Compound; Symmetry; System; Theory; Remark; Result
NaNdGa4S8; Fddd; -; ML-DFT (r2SCAN); without LO-TO splitting; highest optical phonon frequency at Γ 418 cm^-1
Gd2Ta6Mn9Nb3Ru4; P4/mmm; -; ML-DFT (r2SCAN); -; predicted VBM–CBM gap 0.00 eV
TiSi2(010) [Fddd]/K2MgH4(001) interface, lattice match 2; -; -; ML-r2SCAN+rVV10 with HSE06 band edges; this method failed a lab check; electron Schottky barrier 1.98 eV
MoN(10-10) on a Si(100) substrate, lattice match 2; -; -; ML-r2SCAN+rVV10; this method failed a lab check; W_sep 2.78 J m⁻²
amorphous Ta–Zr–Ba–O (20.6 at.% Ta, 6.6 at.% Zr, 4.1 at.% Ba and 68.8 at.% O); -; -; ML-DFT (r2SCAN); a learned potential made the glass; static relative permittivity ε_r 18.8
bcc chromium metal; -; dilute Sn solute; ML-DFT (r2SCAN); -; solution enthalpy referenced to the pure solute element 1.06 eV
amorphous Bi–Hf–B–Ge–O (12.8 at.% Bi, 9.9 at.% Hf, 7.3 at.% B, 6.6 at.% Ge and 63.3 at.% O); -; -; ML-r2SCAN+rVV10; a learned potential made the glass; density ρ 7.14 g/cm³
Na2Al4O7 (10-10); P-31m; -; ML-r2SCAN+rVV10; -; VBM depth below vacuum 5.28 eV
BaLaMn2F10; P6_3; -; ML-r2SCAN+U; -; hole effective mass m_p* 24.7 m₀
BeSr2V2O8; R-3m; (0001) surface, from the bulk band edges; ML-DFT (r2SCAN); -; VBM depth below vacuum 5.30 eV
In3Sn (211); Pm-3n; -; ML-DFT (r2SCAN); -; E_vac − E_F 3.99 eV
Ba3In2As4; C2/c; arsenic self-interstitial, in the growth that favours it most; ML-r2SCAN+rVV10 with HSE06 band edges; further charges may be stable; energy of defect formation with the Fermi level at the gap centre 0.83 eV